Approximate values from a learned model for possibly hypothetical materials.

Calculations on B17H17S2 (P-1, No. 2) with ML-r2SCAN+rVV10 yield a hole density of states mass of 7.6 m_e.